compound, symmetry, method, formation energy per atom [eV atom⁻¹]
Bi2B3As2P3Se20, I-4, ML-r²SCAN+rVV10, -0.15